Estimates, from a fitted model

# ML-estimated m_e* [m0]
Pb0.91Sn0.09O is 0.424
KCdSb is 0.093
MgGeAs2 is 0.096
InAlAs2 is 0.085
B0.67C0.11N0.89 is 1.22
Cd0.37SeGe0.63 is 0.327
NaEu2H3O is 0.61